formula & functional & remark & mass density (ρ) [g/cm3] \\
\hline
glassy Ti0.65Ge0.35O2 & ML-r2SCAN+rVV10 & a learned potential made the glass & 3.9 \\
glassy Al2O3-ZrO2-Bi2O3 (31.3 mol% Al2O3 and 17.9 mol% Bi2O3, balance ZrO2) & ML-r2SCAN+rVV10 & a learned potential made the glass & 5.7 \\
glassy TiO2-P2O5-Al2O3 (16.4 mol% P2O5 and 9.4 mol% Al2O3, balance TiO2) & ML-r2SCAN+rVV10 & a learned potential made the glass & 3.3 \\
glassy TiO2-Ta2O5-ZrO2-Nb2O5 (16.3 mol% ZrO2, 14 mol% Ta2O5 and 2.3 mol% Nb2O5, balance TiO2) & ML-r2SCAN+rVV10 & a learned potential made the glass & 5.3 \\
glassy Al2O3-SiO2-La2O3 (28.1 mol% Al2O3 and 20 mol% La2O3, balance SiO2) & ML-r2SCAN+rVV10 & a learned potential made the glass & 3.9 \\
glassy Al0.95Y0.05OxNy (N/(N+O) = 0.1) & ML-r2SCAN+rVV10 & a learned potential made the glass & 3.3 \\
glassy Ta2O5-In2O3-ZrO2-Ga2O3 (24.5 mol% In2O3, 18.2 mol% ZrO2 and 7.3 mol% Ga2O3, balance Ta2O5) & ML-r2SCAN+rVV10 & a learned potential made the glass & 7.3 \\
amorphous Si64La36 oxide & ML-r2SCAN+rVV10 & a learned potential made the glass & 4.0 \\
a-Ta60Co21Si12Al7 & ML-r2SCAN meta-GGA & a learned potential made the glass & 13.5 \\
amorphous Si66Ba17Al17 oxynitride with 19% N & ML-r2SCAN+rVV10 & a learned potential made the glass & 3.2 \\
glassy Ta2O5-TiO2-Nb2O5 (34.6 mol% Ta2O5 and 15.8 mol% Nb2O5, balance TiO2) & ML-r2SCAN+rVV10 & a learned potential made the glass & 5.9 \\
glassy Y2O3-doped HfO2 (9.3 mol% Y2O3) & ML-r2SCAN+rVV10 & a learned potential made the glass & 8.8 \\